Estimated by a model fitted to DFT

ML-predicted r2SCAN+rVV10 gives LaN(100) covered by Bi2Ru2O7(100) (remark: this method failed a lab check: work of separation) a separation work of 1.92 J m-2. ML-predicted r2SCAN+rVV10 gives Ge(111) covered by PdGa(100) (remark: this method failed a lab check: work of separation) a separation work of 1.89 J m-2. ML-predicted r2SCAN+rVV10 gives Pnma NiSi(011) on I4/mmm Mn2Au(103) a separation work of 2.82 J m-2. ML-predicted r2SCAN+rVV10 predicts that SrMg2As2(10-11) covered by Be(10-11) (remark: this method failed a lab check: work of separation) has a separation work of 0.95 J m-2. ML-predicted r2SCAN+rVV10 predicts that MgAl2O4(111) covered by Bi2Te2Se(0001) has a separation work of 0.94 J m-2. ML-predicted r2SCAN+rVV10 gives SrTiO3(100) covered by PtAs2(100) a separation work of 0.74 J m-2. ML-predicted r2SCAN+rVV10 gives Hf3AlN(010) covered by LaZn(110) a separation work of 2.84 J m-2. ML-predicted r2SCAN+rVV10 gives ZnRh2O4(110) covered by Au(100) (remark: this method failed a lab check: work of separation) a separation work of 1.93 J m-2. ML-predicted r2SCAN+rVV10 gives NaMgF3(010) covered by LaCuO3(11-20) (remark: this method failed a lab check: work of separation) a separation work of 0.77 J m-2. ML-predicted r2SCAN+rVV10 predicts that HoRh(110) covered by ZrNi3(0001) has a separation work of 3.31 J m-2. ML-predicted r2SCAN+rVV10 predicts that Tb(0001) covered by Hf3Si2(110) has a separation work of 3.36 J m-2. ML-predicted r2SCAN+rVV10 gives Ba2CaWO6(112) covered by Ba2BiSbO6(11-20) a separation work of 2.27 J m-2.